# Values estimated by a neural network for known or invented materials (not simulated directly)

1. AlInAs$_{2}$ (001) [zincblende (100)]/Si (100) stack, lattice match 2: ML-r2SCAN+rVV10 with HSE06 band edges valence offset (film less substrate) -0.2 eV
2. Si–Yb$_{0.6}$Hf$_{0.4}$O$_{1.7}$ interface: ML-r2SCAN with hybrid band edges (remark: a learned potential made the glass; this method failed a lab check) electron barrier 1.6 eV
3. melt-quenched amorphous Ge$_{0.47}$Ni$_{0.46}$B$_{0.07}$: ML-r2SCAN meta-GGA (remark: a learned potential made the glass; the modulus is about 15% above a fully relaxed glass's) Young's modulus 92 GPa
4. LiSrLaO$_{3}$ in Pnma: ML-r2SCAN meta-GGA bulk modulus 94 GPa
5. Sr$_{2}$Ti$_{3}$Ge$_{4}$Ru$_{2}$O$_{19}$ in P2$_{1}$: ML-G0W0 with spin-orbit coupling predicted band gap 2.2 eV
6. Ag host with Se solute at T = 850 K: ML-r2SCAN meta-GGA free energy of segregation to grain boundaries -0.3 eV
7. NaMgGeSe$_{3}$ in Cc: ML-HSE06 hybrid DFT predicted band gap 2.6 eV
8. Lu(SeO$_{3}$)F in P2$_{1}$/m, interstitial hydrogen: ML-DD-RSH-CAM (remark: further charges may be stable) transition level above valence band (+1/0) 4.2 eV